Estimated by a model fitted to DFT

Compound	Theory	Remark	W_sep [J m⁻²]
rhodium(111)/N-terminated tantalum nitride (10−12) (tungsten carbide structure) stack	ML-predicted r2SCAN+rVV10	this method has passed no lab check, and failed one on pairs that react	2.8